We used a machine-learned model to estimate what the named method would give for every value below; these are not calculations or measurements. Some random noise has been added.

Our ML-estimated r2SCAN estimate of the interfacial segregation energy (energy at the preferred interface site, taking the semiconductor interior as zero) for an interface between TaB2 and Si(111) containing a substitutional N atom (remark: an idealized interface) is about -2.97 eV.
With ML-estimated r2SCAN, the segregation energy (dopant energy at the best interface site minus that inside the semiconductor) for the S interstitial at the Re/SiGe(001) interface (remark: an idealized interface) is -3.5 eV.
Note that the ML-estimated r2SCAN interfacial segregation energy (energy at the preferred interface site, taking the semiconductor interior as zero) for Sb at a site normally held by Ge at the interface of Ge(001) with an overlayer of Gd3Si5 (AlB2 type with ordered vacancies) (remark: an idealized interface) is -1.8 eV.
Question: For a substitutional B atom at the interface between EuSi2 and Ge(110) (remark: an idealized interface), what is the minimum segregation energy (interface minus semiconductor interior, at the most favourable site) in ML-estimated r2SCAN? Answer: about -1.2 eV.
Note that the ML-estimated r2SCAN segregation energy (final minus initial energy as the dopant leaves the semiconductor interior for the best interface site) for the Zn_Si substitutional defect sitting between the CoSi (FeSi type) film and the SiGe(110) surface (remark: an idealized interface) is about -0.8 eV.
For N at an interstitial site at the interface that Si(110) forms with ScGa3 (relaxed from COD 1523115) (remark: an idealized interface), the interface segregation energy (referenced to the dopant inside the semiconductor, negative if the best interface site attracts it) expected from ML-estimated r2SCAN is -2.5 eV.
The short answer is that the ML-estimated r2SCAN dopant segregation energy (positive if the dopant prefers the semiconductor interior to every interface site) for substitutional N where Ti2Pd3 meets Si(001) (remark: an idealized interface) is about -2.7 eV.
For a single P atom replacing Ge at the junction of YC2 and Ge(111) (remark: an idealized interface), ML-estimated r2SCAN gives the interfacial segregation energy (energy at the preferred interface site, taking the semiconductor interior as zero) as -1.58 eV.
